Estimates for ideal, clean interfaces

[ML-estimated r2SCAN+rVV10] Ru5Si3(010) [Pbam]/NiAl(111) [Pm-3m]: work of separation = 3.85 J/m²
[ML-estimated r2SCAN+rVV10] CuInS2(101) [I-42d]/Na2Te(111) [Fm-3m]: work of separation = 0.36 J/m²
[ML-estimated r2SCAN+rVV10] VTc(100) [Pm-3m]/Ru(10-11) [P6_3/mmc]: work of separation = 5.88 J/m²
[ML-estimated r2SCAN+rVV10] MoB2(01-12) [R-3m]/Mg(0001) [P6_3/mmc]: work of separation = 2.64 J/m²
[ML-estimated r2SCAN+rVV10] Fm-3m Al(100) on P63/mmc Hf(10-11): work of separation = 3.42 J/m²
[ML-estimated r2SCAN+rVV10] P4/mmm CoPt(001) on Fm-3m DyH2(111): work of separation = 2.94 J/m²
[ML-estimated r2SCAN+rVV10] P4/mmm FePd(101) on P-4m2 HgCdTe2(001) [zincblende (100)] (remark: this method failed a lab check: work of separation): work of separation = 1.31 J/m²
[ML-estimated r2SCAN+rVV10] Na(100) [Im-3m]/AlAs(100) [F-43m] (remark: this method failed a lab check: work of separation): work of separation = 1.29 J/m²
[ML-estimated r2SCAN+rVV10] Ni3S2(10-11) [R32]/Ra(100) [Im-3m]: work of separation = 1.37 J/m²
[ML-estimated r2SCAN+rVV10] CsAu(110) [Pm-3m]/Ba3MgNb2O9(11-20) [P-3m1]: work of separation = 0.8 J/m²
[ML-estimated r2SCAN+rVV10] Rb2O(110) [Fm-3m]/AlAs(110) [F-43m]: work of separation = 1.22 J/m²
[ML-estimated r2SCAN+rVV10] Au(110) [Fm-3m]/TaC(100) [Fm-3m]: work of separation = 1.83 J/m²
[ML-estimated r2SCAN+rVV10] RuB2(210)–Ca(001) interface (remark: this method has passed no lab check, and failed one on pairs that react): work of separation = 2.48 J/m²
[ML-estimated r2SCAN+rVV10] ZrSi(010) [Cmcm]/Ru(10-10) [P6_3/mmc]: work of separation = 4.65 J/m²
[ML-estimated r2SCAN+rVV10] K3P(10-10) [P6_3/mmc]/WSe2(0001) [P6_3/mmc]: work of separation = 0.35 J/m²
[ML-estimated r2SCAN+rVV10] Co(0001) [P6_3/mmc]/LuPd(110) [Pm-3m]: work of separation = 3.12 J/m²
[ML-estimated r2SCAN+rVV10] SrHCl(001) [P4/nmm]/Ba2ZrO4(001) [I4/mmm]: work of separation = 0.48 J/m²
[ML-estimated r2SCAN+rVV10] Ta2AlC(0001) [P6_3/mmc]/CaAl4O7(100) [C2/c] (remark: this method failed a lab check: work of separation): work of separation = 2.08 J/m²
[ML-estimated r2SCAN+rVV10] WC-terminated W2C(110)–Na(110) interface (remark: this method has passed no lab check, and failed one on pairs that react): work of separation = 1.52 J/m²
[ML-estimated r2SCAN+rVV10] Pm-3m VIr3(111) on P21/c MoO2(100): work of separation = 2.88 J/m²
[ML-estimated r2SCAN+rVV10] CoSi(100) [P2_13]/Fe4N(100) [Pm-3m]: work of separation = 4.25 J/m²
[ML-estimated r2SCAN+rVV10] SrCaSi(001) [Pnma]/BaMg2Bi2(0001) [P-3m1]: work of separation = 1.29 J/m²
[ML-estimated r2SCAN+rVV10] Pm-3m BaMoO3(111) on I4/mcm TiSb2(110): work of separation = 2.37 J/m²
[ML-estimated r2SCAN+rVV10] Pd(111) [Fm-3m]/Cu2SnTe3(101) [Imm2]: work of separation = 2.23 J/m²
[ML-estimated r2SCAN+rVV10] TiSi(001) [Pnma]/Er(0001) [P6_3/mmc]: work of separation = 3.16 J/m²
[ML-estimated r2SCAN+rVV10] RhTe(10-10) [P6_3/mmc]/InGaN2(100) [Pmc2_1] [wurtzite (11-20)] (remark: this method failed a lab check: work of separation): work of separation = 0.65 J/m²
[ML-estimated r2SCAN+rVV10] K3P(10-10) [P6_3/mmc]/GeO2(10-10) [P3_121]: work of separation = 2.02 J/m²
[ML-estimated r2SCAN+rVV10] Pbcn V2C(010) on P6222 NbGe2(10-10): work of separation = 3.94 J/m²
[ML-estimated r2SCAN+rVV10] LaGa2(0001) [P6/mmm]/Er(0001) [P6_3/mmc]: work of separation = 3.08 J/m²
[ML-estimated r2SCAN+rVV10] Ag2ZnSiO4(010) [Pc]/K2SnCl6(100) [Fm-3m]: work of separation = 0.4 J/m²
[ML-estimated r2SCAN+rVV10] ScAl3(111) [Pm-3m]/CrB(010) [Cmcm]: work of separation = 4.03 J/m²
[ML-estimated r2SCAN+rVV10] Nb(100) [Im-3m]/ZrO2(100) [Pca2_1] (remark: this method failed a lab check: work of separation): work of separation = 2.37 J/m²